Estimates, from a fitted model

For each compound: ML-estimated band gap [eV]; ML-estimated shear modulus [GPa]
Pb0.98Ag0.02Se = 0.25 25.6
CdCr2S3.95O0.05 (#74) = 1.59 33.2
CsGdSe2 = 3.07 21.7
Te5Br22O4 = 1.99 5.1
CsPb0.76Pd0.24Br3 = 1.78 7.2
Li2NiSnS4 = 1.46 19.3
WO2.61F0.39 = 3.40 69
CsPb0.1Sn0.9I3 = 1.27 7.4